Neural-network predictions for real and hypothetical materials (not calculations):

film of monoclinic MoO2(10-1) on cubic NaBr(100); ML-r2SCAN+rVV10 with HSE06 band edges (remark: this method failed a lab check); electron barrier height 3.35 eV